Neural-network predictions for materials that may not exist (not first-principles results).

Calculations on Os13H8Cl4Se2 in P-1 with ML-r²SCAN+rVV10 shifted to the HSE06 gap yield a birefringence at 589 nm of 0.68.